Approximate values from a learned model for materials that may not exist (not simulated directly)

ML-DFT-PBEsol run on cubic PtIrNb₆ (Pm3̄) finished: ΔEf = -0.4 eV/atom
ML-r2SCAN+rVV10 run on platinum(111) on a Co2Si-type dinickel silicide (101) substrate (remark: this method failed a lab check) finished: ideal work of separation = 4.1 J m⁻²
ML-r2SCAN+rVV10 run on Pb(001) on NaTaO3(010) (orthorhombic perovskite structure) (remark: this method failed a lab check) finished: ideal work of separation = 0.3 J m⁻²
ML-r2SCAN+rVV10 run on non-crystalline Si–Mg–O–N (24.2 at.% Si, 16.1 at.% Mg, 50.1 at.% O and 9.6 at.% N) (remark: a learned potential made the glass) finished: material density = 2.8 g/cc
an ML model of a learned potential run on non-crystalline Al₂₂.₄Ta₈.₉Si₄.₃O₆₄.₄ finished: mass density ρm = 4.3 g/cc
ML-DFT-r2SCAN run on a-SiO₂/a-HfO₂ heterostructure with a ternary oxide interlayer of 50 cation% Li and 50 cation% P (remark: a learned potential made the glass; this method failed a lab check; the HfO2 is largely crystalline) finished: threshold voltage shift ΔVth = -0.74 V
ML-DFT-r2SCAN run on Mn₃Mg/amorphous hafnium silicate stack (remark: a learned potential made the glass; this method failed a lab check) finished: eWF = 3.7 eV
an ML model of the study of adsorption in HSE06 (starting from r2SCAN's structures) run on hexagonal Al₃Zr₅C (P6₃/mcm), (0001) surface plane finished: HSE06-calculated hydrogen adsorption energy ΔE_H = -1.2 eV
ML-r2SCAN+D3 run on non-crystalline GaAsSb (atomic ratio Ga:As:Sb = 11:27:62) (remark: a learned potential made the glass) finished: ΔEf = -0.1 eV/atom
ML-r2SCAN+rVV10 with HSE06 band edges run on hexagonal Ta₃AlC₂(0001)/inverse perovskite potassium auride oxide (110) contact (remark: this method failed a lab check) finished: barrier height ΦBn = 0.8 eV
ML-r2SCAN+rVV10 run on cubic rubidium hexachlorotellurate (100) deposited on rhombohedral lanthanum aluminate (011̄2) (remark: this method failed a lab check) finished: ideal work of separation = 0.6 J m⁻²
ML-DFT-r2SCAN run on PtSn/O-terminated diamond(110) Schottky junction finished: areal energy density of the interface = 2.0 J m⁻²
ML-r2SCAN+rVV10 run on Pt₃Sn(111) on a rutile-type magnesium fluoride (101) substrate (remark: this method failed a lab check) finished: ideal work of separation = 0.5 J m⁻²
ML-r2SCAN with HSE06 band edges run on trigonal ZnMg₂O₃ (P3̄m1), Co substitutional on Zn (remark: further charges may be stable) finished: trap level Et − Ev (+1/0) = 1.8 eV
ML-DFT-HSE06 run on trigonal LiCsSiF₆ (P312) finished: predicted band gap = 9.5 eV
ML-DFT-r2SCAN run on GaO (Imm2), temperature: 300 finished: average lattice thermal conductivity κL at 300 K without isotope scattering (Boltzmann transport equation, r2SCAN) = 35 W m⁻¹ K⁻¹
ML-DFT-PBEsol run on NaYLu2Ta2Se7 (Amm2) finished: elastic shear modulus = 41 GPa
ML-DFT-r2SCAN run on Tb2Ta5B9W2 (Pnma), (010) surface finished: vacuum work function = 3.7 eV
ML-r2SCAN+rVV10 run on P63mc MoN(11-20) on F-43m ZnS(110) (remark: this method failed a lab check) finished: ideal work of separation = 1.4 J m⁻²
ML-DFT-r2SCAN run on hafnium carbide/silicon(001) Schottky junction, with segregated C finished: areal energy density of the interface = 1.5 J m⁻²
ML-DFT-HSE06 run on monoclinic Ti₈Cu₃S₁₆ (C2/m) finished: predicted band gap = 0.0 eV
ML-r2SCAN+U run on orthorhombic MoGd₃O₇ (P2₁2₁2₁), (120) surface plane, from the bulk band edges finished: IP = 5.0 eV
ML-DFT-r2SCAN run on Y2Rh (I4/mmm), Rh and Y on each other's sites, charge: 0 finished: total energy change on exchanging the positions of two nearby atoms = 3.9 eV
ML-DFT-r2SCAN run on cubic Ni₈CuZnZr₂ (Fm3̄m), (100) surface plane finished: surface formation energy = 2.3 J m⁻²